Surrogate-model predictions

P-4m2 InGaSb2(100) [zincblende (110)] on I-42d ZnGeAs2(110) / surrogate r²SCAN+rVV10 / work of separation (WoS): 0.81 J m⁻²
Pnnm CaBr2(110) on P4_12_12 SiO2(101) / surrogate r²SCAN+rVV10 / work of separation (WoS): 1.66 J m⁻²
Immm V3B4(001) on P6/mmm TaB2(10-11) / surrogate r²SCAN+rVV10 / work of separation (WoS): 4.36 J m⁻²
I4/mcm Hf2Si(101) on Cmcm ZrSi(111) / surrogate r²SCAN+rVV10 / work of separation (WoS): 4.14 J m⁻²
Pbca HfO2(001) on I4/mmm Ca2ZnN2(001) / surrogate r²SCAN+rVV10 / work of separation (WoS): 1.59 J m⁻²
Cmc2_1 Sr2Nb2O7(010) on Fm-3m CaS(100) / surrogate r²SCAN+rVV10 / work of separation (WoS): 0.57 J m⁻²
Fm-3m Fe3Si(100) on C2/m Al2O3(100) / surrogate r²SCAN+rVV10 (remark: this method failed a lab check: work of separation) / work of separation (WoS): 1.73 J m⁻²
Pm-3m LaMg(100) on P63/mmc Zn(0001) / surrogate r²SCAN+rVV10 / work of separation (WoS): 2.24 J m⁻²